Estimated by a model fitted to DFT

| Crystal | Space group | Case | Functional | Remark | Result |
|---|---|---|---|---|---|
| beta-SiC | - | V_Si–Bi_C complex | estimated DFT-HSE06 | - | binding energy (positive if they attract) (between neutral defects) 5.3 eV |
| zinc-blende GaAs | - | Feᵢ–Clᵢ complex | estimated DFT-HSE06 | - | binding energy (positive if they attract) (Fermi level at mid-gap) 0.67 eV |
| diamond cubic Si | Fd3̄m, no. 227 | Mnᵢ–Sb_Si complex | ML-DFT-HSE06 | shallow levels aren't counted | transition level above valence band (+1/0) 1.01 eV |
| cubic C | Fd3̄m, no. 227 | Liᵢ–Fe_C complex | ML-estimated DFT-HSE06 | - | binding energy (positive if they attract) (between neutral defects) 3.9 eV |
| wurtzite AlN | P63mc | Cl on N's site next to Cl on N's site | ML-estimated DFT-HSE06 | shallow levels aren't counted | transition level below conduction band (+1/0) 0.78 eV |
| monoclinic ordered Hf₀.₅Zr₀.₅O₂ | Pc, no. 7 | Cuᵢ–Si_O complex, an ordered alloy | estimated DFT-HSE06 | - | binding energy (positive if they attract) (Si_O(-2) + Cu_i(+1) → Si_O–Cu_i(-1)) 1.39 eV |
| monoclinic HfO2 | P21/c | Mn on Hf's site next to Sr on Hf's site | ML-DFT-HSE06 | - | binding energy (positive if they attract) (Mn_Hf(-1) + Sr_Hf(-2) → Mn_Hf–Sr_Hf(-3)) 0.03 eV |
| rock-salt TaC | Fm3̄m, no. 225 | vacancy-mediated O diffusion on the Ta sublattice | ML-estimated DFT-r2SCAN | - | migration barrier 4.91 eV |
| wurtzite GaN | P6₃mc, no. 186 | Ag interstitial migration, +1 charge state | ML-DFT-HSE06 | - | migration barrier 0.88 eV |
| 2H-MoS₂ | - | Li_Mo–As_S complex | ML-estimated DFT-HSE06 | - | binding energy (positive if they attract) (Fermi level at mid-gap) 0.77 eV |
| wurtzite ZnO | - | Y_Zn–Ge_Zn complex | ML-estimated DFT-HSE06 | - | binding energy (positive if they attract) (Ge_Zn(+2) + Y_Zn(+1) → Ge_Zn–Y_Zn(+3)) -0.82 eV |
| 2H-WSe₂ | - | Zr_W–P_W complex | surrogate DFT-HSE06 | - | binding energy (positive if they attract) (P_W(-1) + Zr_W(-1) → P_W–Zr_W(-2)) 0.06 eV |
| cubic Y2O3 | Ia-3 | N on O's site next to W on Y's site | ML-estimated DFT-HSE06 | - | binding energy (positive if they attract) (N_O(+2) + W_Y(+3) → N_O–W_Y(+5)) -0.85 eV |
| Ge | Fd-3m | Ru migration by the interstitial mechanism, diamond-cubic, charge +2 | ML-predicted DFT-r2SCAN | - | migration barrier 0.87 eV |
| theta-Al₂O₃ | - | Si_O–N_O complex | estimated DFT-HSE06 | - | binding energy (positive if they attract) (N_O(+1) + Si_O(+4) → N_O–Si_O(+5)) 1.21 eV |
| MgO | Fm-3m | Sr migration by the interstitial mechanism, rock-salt, charge +2 | ML-DFT-HSE06 | - | migration barrier 1.93 eV |